Estimates for ideal, clean interfaces

- Ir (111) on Ti-terminated orthorhombic perovskite-structured CaTiO₃ (010): ML-r2SCAN+rVV10 (remark: this method failed a lab check: a work of adhesion's change between two substrates) work of separation W_sep 1.49 J/m²